## monolayer WSSe (Se side down) on Nb2CS2
ML-r²SCAN+rVV10 results
unrelaxed work of separation: 0.4 J/m²

## tetragonal MgTi₄Cu₈Te₃ [I4/mmm]
ML-hybrid DFT (HSE06) results
predicted band gap: 0.0 eV

## non-crystalline In₁₃.₁Ga₉.₅W₈Zn₅.₈O₆₃.₆
ML-r²SCAN with HSE06's shift results
remark: a learned potential made the glass; this method failed a lab check
predicted Tauc gap: 3.6 eV

## CaHf2N3 [Immm]
ML-r²SCAN, quasi-harmonic to first order results
mean linear thermal expansion at 300 K by r2SCAN: 7 10⁻⁶/K